ML estimates (not simulated directly).

Calculations on K3Ba2NpS6 (space group C2/m) with ML-r²SCAN+rVV10 shifted to the HSE06 gap yield a birefringence Δn at 589 nm of 0.171. Calculations on Cs2TcH6Se2I6N2 (space group No. 36) with ML-r²SCAN+rVV10 shifted to the HSE06 gap yield a birefringence Δn at 589 nm of 0.231.